Surrogate-model predictions

fcc copper(110) deposited on C15 LuIr2(110) | ML-estimated r²SCAN+rVV10 | work per unit area to separate the interface into two free surfaces: 3.9 J/m^2
cubic ruthenium aluminide (110) deposited on rhombohedral zinc metatitanate (10-14) | ML-estimated r²SCAN+rVV10 (remark: this method failed a lab check: work of separation) | work per unit area to separate the interface into two free surfaces: 1.75 J/m^2
Sc(0001) on TaN(11−20) (ε-TaN structure) | ML-estimated r²SCAN+rVV10 (remark: this method has passed no lab check, and failed one on pairs that react) | reversible work per unit area to separate the interface into two free surfaces: 3.94 J/m^2
L21 Co2FeAl(111) deposited on tetragonal silver indium sulfide (101) | ML-estimated r²SCAN+rVV10 (remark: this method failed a lab check: work of separation) | work per unit area to separate the interface into two free surfaces: 2.55 J/m^2
cubic YPt3(100) deposited on tetragonal Ba4Sb2O(001) | ML-estimated r²SCAN+rVV10 (remark: this method failed a lab check: work of separation) | work per unit area to separate the interface into two free surfaces: 1.81 J/m^2
rhombohedral strontium nitride iodide (0001) deposited on fluorite-type mercuric fluoride (111) | ML-estimated r²SCAN+rVV10 | work per unit area to separate the interface into two free surfaces: 0.29 J/m^2
cubic TiIr3(100) deposited on fcc aluminum(100) | ML-estimated r²SCAN+rVV10 | work per unit area to separate the interface into two free surfaces: 6.61 J/m^2
tetragonal Ga2AsP(100) [zincblende (110)] deposited on monoclinic Bi2In4S9(001) | ML-estimated r²SCAN+rVV10 | work per unit area to separate the interface into two free surfaces: 1.02 J/m^2
hexagonal YCu5(0001) deposited on cubic lead sulfide (100) | ML-estimated r²SCAN+rVV10 (remark: this method failed a lab check: work of separation) | work per unit area to separate the interface into two free surfaces: 1.87 J/m^2
rhombohedral diyttrium carbide (10-14) deposited on cubic gallium phosphide (110) | ML-estimated r²SCAN+rVV10 (remark: this method failed a lab check: work of separation) | work per unit area to separate the interface into two free surfaces: 1.67 J/m^2
orthorhombic titanium monosilicide (001) deposited on hexagonal Nb4AlC3(0001) | ML-estimated r²SCAN+rVV10 | work per unit area to separate the interface into two free surfaces: 3.82 J/m^2
tetragonal AgLaOS(001) deposited on cubic rubidium germanium iodide (100) | ML-estimated r²SCAN+rVV10 | work per unit area to separate the interface into two free surfaces: 0.64 J/m^2
Sc(0001) on TiC(110) (rock salt structure) | ML-estimated r²SCAN+rVV10 (remark: this method has passed no lab check, and failed one on pairs that react) | reversible work per unit area to separate the interface into two free surfaces: 4.68 J/m^2
NiAl(110) on SrHfO3(001) (orthorhombic perovskite structure) | ML-estimated r²SCAN+rVV10 (remark: this method failed a lab check: a work of adhesion's change between two substrates) | reversible work per unit area to separate the interface into two free surfaces: 1.45 J/m^2
P4/nmm LaCuOSe(102) on Fm-3m KH(100) | ML-estimated r²SCAN+rVV10 | work per unit area to separate the interface into two free surfaces: 0.55 J/m^2
Pm-3m HoTl(110) on P4/mbm Hf3Si2(100) | ML-estimated r²SCAN+rVV10 | work per unit area to separate the interface into two free surfaces: 2.71 J/m^2
trigonal selenium(10-10) deposited on rhombohedral indium fluoride (01-12) | ML-estimated r²SCAN+rVV10 | work per unit area to separate the interface into two free surfaces: 0.41 J/m^2
P63/mmc Zn(0001) on Cmc21 MoP2(010) | ML-estimated r²SCAN+rVV10 | work per unit area to separate the interface into two free surfaces: 1.03 J/m^2
cubic ZrRh3(111) deposited on cubic lithium telluride (111) | ML-estimated r²SCAN+rVV10 (remark: this method failed a lab check: work of separation) | work per unit area to separate the interface into two free surfaces: 1.21 J/m^2
rhombohedral bismuth(01-12) deposited on monoclinic molybdenum dioxide (010) | ML-estimated r²SCAN+rVV10 | work per unit area to separate the interface into two free surfaces: 0.47 J/m^2
rhombohedral SrSn2As2(0001) deposited on bcc tantalum(100) | ML-estimated r²SCAN+rVV10 | work per unit area to separate the interface into two free surfaces: 2.08 J/m^2
cubic strontium fluoride (110) deposited on orthorhombic iron diselenide (101) | ML-estimated r²SCAN+rVV10 | work per unit area to separate the interface into two free surfaces: 0.29 J/m^2
Ir(111) on C-ended Ti3AlC(111) (antiperovskite structure) | ML-estimated r²SCAN+rVV10 (remark: this method has passed no lab check, and failed one on pairs that react) | reversible work per unit area to separate the interface into two free surfaces: 5.13 J/m^2
I4/mmm TiH2(101) on Pnma PtSi(100) | ML-estimated r²SCAN+rVV10 | work per unit area to separate the interface into two free surfaces: 2.11 J/m^2